Estimates from a network trained on simulations for known or invented materials (not calculations)

| formula | symmetry | case | functional | remark | result |
|---|---|---|---|---|---|
| Pt₃V | No. 59 | - | ML-PBEsol + spin-orbit coupling | - | resistivity at 300 K 50 μΩ cm |
| amorphous SiO₂/HfO₂ with a mixed-oxide dipole layer (75% Ce, 25% Eu) | - | - | ML-DFT-r2SCAN | a learned potential made the glass; this method failed a lab check; the HfO2 is largely crystalline | threshold shift -0.465 V |
| GeV₂S₇ | No. 164 | (0001) facet | ML-RPBE | - | surface energy 0.03 J/m2 |
| V₇YO₁₉ | No. 188 | W incorporated on the vanadium sublattice | ML-DFT-HSE06 | further charges may be stable | transition level above valence band (+1/0) 2.94 eV |
| RhSn₈Ni₃CuMn₃La₄ | No. 123 | - | ML-DFT-r2SCAN | - | plasma frequency 2.67 eV |
| Re(0001) contact to SnO monolayer | - | - | ML-r²SCAN+rVV10 with HSE06 band edges | this method failed a lab check | electron barrier 1.59 eV |
| stack of two AlAsS₄ monolayers | - | - | ML-r²SCAN+rVV10 | this method failed a lab check | work of separation 0.215 J/m² |
| Au | Fm-3m | dilute Ca solute | ML-DFT-r2SCAN | - | heat of solution from its element -2.10 eV |